Estimated by a model fitted to DFT

monoclinic Ga2O3, Se replacing an O atom beside an Al atom occupying a Ga site by surrogate HSE06 => neutral complex dissociation energy -0.14 eV
hexagonal BN, C at a N site paired with an extra, interstitial Mn atom by surrogate HSE06 => binding energy for C_N(0) + Mn_i(+1) → C_N–Mn_i(+1) 3.08 eV
α-quartz SiO2, nearest-neighbor pair of a Li_i interstitial and a Cr atom at an interstitial site by ML-HSE06 => binding energy (positive if they attract) (Cr_i(0) + Li_i(+1) → Cr_i–Li_i(+1)) 0.46 eV
HfZrO4 (space group Pc), Al on Zr's site next to Na on Zr's site, an ordered alloy by ML-HSE06 => binding energy (positive if they attract) (Al_Zr(-1) + Na_Zr(-3) → Al_Zr–Na_Zr(-4)) -0.06 eV
bixbyite In2O3, first-neighbour pair formed by a single Ba atom replacing In and the H_i defect by ML-estimated HSE06 => stabilization energy of the pair in Ba_In(0) + H_i(+1) → Ba_In–H_i(+1) 0.5 eV
2H-MoS2 (space group P63/mmc), substitutional In on the Mo sublattice beside Ga at a Mo site by ML-estimated HSE06 => pair binding energy (Ga_Mo(-2) + In_Mo(-2) → Ga_Mo–In_Mo(-4)) -1.24 eV
zinc-blende AlAs, Si-on-As substitution adjacent to substitutional Ta on the Al site by ML-estimated HSE06 => pair binding energy for a Fermi level at the conduction band's bottom 0.14 eV
bixbyite Y2O3, P_Y-Y_i complex by ML-estimated HSE06 => energy gain upon P_Y(-2) + Y_i(+1) → P_Y–Y_i(-1) 4.16 eV
4H-SiC (space group P63mc), Ni at an interstitial site adjacent to Pd at a site normally held by C by estimated HSE06 => binding energy (positive if they attract) (Fermi level at mid-gap) 1.15 eV
silicon, Si vacancy next to a Na_i interstitial by surrogate HSE06 => binding energy at E_F = the conduction band's bottom 1.46 eV
α-Al2O3 (space group R-3c), P on O's site next to Sc on Al's site by estimated HSE06 => binding energy with pair and constituents neutral 0.24 eV
wurtzite AlN, substitutional Hf on the Al site directly beside the O_i defect by ML-predicted HSE06 => binding energy associated with Hf_Al(+1) + O_i(-2) → Hf_Al–O_i(-1) 1.99 eV